scandium yttrium palladium silicide ScYPd2Si4 (Amm2) by ML-r²SCAN -> cohesive energy 5.16 eV atom⁻¹